Estimates for ideal, clean interfaces

estimated r2SCAN+rVV10 run on WC(10-10) deposited on Zr2Ni(110) finished: separation work = 4.76 J/m2
estimated r2SCAN+rVV10 run on Ni3Si(110) deposited on In(001) finished: separation work = 3.13 J/m2
estimated r2SCAN+rVV10 run on Fm-3m CaF2(110) on P21/c Sr2B2O5(001) finished: separation work = 1.59 J/m2
estimated r2SCAN+rVV10 run on Ti3Ge(101) deposited on YPd3(111) finished: separation work = 3.17 J/m2
estimated r2SCAN+rVV10 run on hexagonal YSi2(10-10) deposited on Mo3Ga(110) finished: separation work = 4.65 J/m2
estimated r2SCAN+rVV10 run on Pm-3m YPt3(110) on P-3m1 PtSe2(0001) finished: separation work = 1.8 J/m2
estimated r2SCAN+rVV10 run on NbSe2(0001) deposited on TiW(110) [bcc (110)] finished: separation work = 2.51 J/m2
estimated r2SCAN+rVV10 run on P6/mmm BaAg5(10-10) on Pm-3m NbO(100) finished: separation work = 2.13 J/m2
estimated r2SCAN+rVV10 run on Mo2N(101) deposited on MgCu2(100) finished: separation work = 3.66 J/m2
estimated r2SCAN+rVV10 run on La2O2Se(0001) deposited on Na2Se(111) finished: separation work = 0.38 J/m2
estimated r2SCAN+rVV10 run on P63/mmc Mg(0001) on P4/nmm InBi(102) finished: separation work = 0.8 J/m2
estimated r2SCAN+rVV10 run on Nb(110) deposited on RuP2(010) (remark: this method failed a lab check: work of separation) finished: separation work = 3.91 J/m2
estimated r2SCAN+rVV10 run on C2 Ni5Ge3(100) on P3m1 CuScS2(11-20) (remark: this method failed a lab check: work of separation) finished: separation work = 1.9 J/m2
estimated r2SCAN+rVV10 run on CaMg2As2(10-11) deposited on NdSe2(100) finished: separation work = 0.78 J/m2
estimated r2SCAN+rVV10 run on AuSn(10-11) deposited on Ba3In2O6(001) (remark: this method failed a lab check: work of separation) finished: separation work = 0.96 J/m2
estimated r2SCAN+rVV10 run on tungsten carbide-type MoC(10−11) covered by Tl(0001) (remark: this method has passed no lab check, and failed one on pairs that react) finished: ideal work of separation (W_sep) = 1.7 J/m2
estimated r2SCAN+rVV10 run on Mo(110) deposited on InVO4(001) (remark: this method failed a lab check: work of separation) finished: separation work = 2.61 J/m2
estimated r2SCAN+rVV10 run on MgAu(110) deposited on CoSi2(111) finished: separation work = 2.17 J/m2
estimated r2SCAN+rVV10 run on CuS(0001) deposited on AuZn(111) finished: separation work = 1.51 J/m2
estimated r2SCAN+rVV10 run on CuZn(110) on ZnTiO3(0001) (ilmenite structure) (remark: this method failed a lab check: a work of adhesion's change between two substrates) finished: ideal work of separation (W_sep) = 1.02 J/m2
estimated r2SCAN+rVV10 run on TiN(001) on Ni2B(112) (CuAl2 structure) (remark: this method has passed no lab check, and failed one on pairs that react) finished: ideal work of separation (W_sep) = 2.44 J/m2
estimated r2SCAN+rVV10 run on I4/mcm CoSn2(100) on P63/mmc Mo2GaC(0001) finished: separation work = 3.1 J/m2
estimated r2SCAN+rVV10 run on Cu2CdGeSe4(001) deposited on LaYO3(100) finished: separation work = 0.77 J/m2
estimated r2SCAN+rVV10 run on Fe3Al2Si4(010) deposited on NiGe(001) finished: separation work = 2.97 J/m2
estimated r2SCAN+rVV10 run on R-3 Ba2BiSbO6(11-20) on Fm-3m PbSe(100) finished: separation work = 0.6 J/m2
estimated r2SCAN+rVV10 run on NiSi(001) deposited on YSb(100) finished: separation work = 1.56 J/m2
estimated r2SCAN+rVV10 run on Fm-3m Co(111) on R-3 ZnPdF6(0001) (remark: this method failed a lab check: work of separation) finished: separation work = 2.56 J/m2
estimated r2SCAN+rVV10 run on P6/mmm LaCu2(0001) on Cmcm NaAlF4(010) (remark: this method failed a lab check: work of separation) finished: separation work = 0.38 J/m2
estimated r2SCAN+rVV10 run on NbGe2(0001) deposited on InP(111)A (remark: this method failed a lab check: work of separation) finished: separation work = 1.67 J/m2
estimated r2SCAN+rVV10 run on MgCu2(110) deposited on LiPd(0001) finished: separation work = 2.89 J/m2
estimated r2SCAN+rVV10 run on RuB2(001) deposited on Li3P(10-10) (remark: this method failed a lab check: work of separation) finished: separation work = 2.08 J/m2
estimated r2SCAN+rVV10 run on hexagonal Si3N4(0001) deposited on Sr3GaN3(0001) finished: separation work = 3.15 J/m2